Approximate values from a learned model for possibly hypothetical materials (not calculations)

[ML-r2SCAN with spin–orbit coupling] potassium tetraiodozincate (space group P2_1/m): r²SCAN energy gap with spin-orbit interaction = 3.44 eV
[ML-r2SCAN with spin–orbit coupling] W2CsTe4Se2 (space group P212121): r²SCAN energy gap with spin-orbit interaction = 0.83 eV